Surrogate-model predictions

According to ML-predicted hybrid DFT (HSE06), As on O's site next to N on O's site in monoclinic HfO2 (P21/c) (remark: shallow levels aren't counted) has a (8+/6+) CTL below the CBM of 5.3 eV.

According to ML-estimated hybrid DFT (HSE06), the (Ti_Si–Li_i) defect complex in β-Si3N4 (P63/m) (remark: shallow levels aren't counted) has a (+/0) CTL below the CBM of 3 eV.

At the ML-hybrid DFT (HSE06) level, the (Be_Ga–Ni_i) defect complex in beta-Ga2O3 (remark: shallow levels aren't counted) shows a (0/−) CTL below the CBM of 0.35 eV.

At the estimated hybrid DFT (HSE06) level, the (C_B–Sr_B) defect complex in h-BN (P63/mmc) (remark: shallow levels aren't counted) shows a (+/0) CTL below the CBM of 4.17 eV.

At the ML-estimated hybrid DFT (HSE06) level, the (Be_Al–K_i) defect complex in alpha-Al2O3 (R-3c) (remark: shallow levels aren't counted) shows a (2+/+) CTL below the CBM of 7.57 eV.